ML-r2SCAN+U gives Bi3Mn2O7 (#4) a splitting between the top valence band and the next same-spin band of 0.015 eV. ML-r2SCAN+rVV10 predicts that Al2In3Li5Mn5Te15 (#1) (at 300 K) has a volumetric heat capacity at constant volume of 1.23 MJ/(m³ K). ML-r2SCAN meta-GGA predicts that Ba6Co2Cu6Hf2Rh (#139) has a minimum reflectance of the dip of 42.3 %. ML-r2SCAN with HSE06 band edges gives ZrZn2/InP(001) (remark: this method failed a lab check) a hole barrier height of 1.11 eV. ML-r2SCAN shifted to the HSE06 gap gives In3Te3P2O9F9 (P42/m) a real refractive index (589 nm) of 1.79. ML-r2SCAN meta-GGA predicts that IrLa4Si3 (#25) has an energy span of the magnon dispersion of 241 meV. ML-r2SCAN meta-GGA predicts that O3PbPd (#13) has a vibrational free energy at 600 K of -75 meV/atom. ML-r2SCAN+U predicts that AlCo2LaO5 (#2) has a vibrational free energy at 1000 K of -230 meV/atom. ML-r2SCAN shifted to the HSE06 gap gives TlBaCaYCu2O7 (Pm) a real refractive index (589 nm) of 2.49. ML-r2SCAN+U gives KMo2F7 (P2/m) a transverse acoustic velocity of 2.09 km/s. ML-r2SCAN meta-GGA predicts that a neutral Mg vacancy in MgGeO3 (R3c) (Mg-rich) has a net moment change of 1.76 Bohr magnetons. ML-r2SCAN meta-GGA gives Mg5Sr6 (#71) a Young's modulus of elasticity of 25.5 GPa.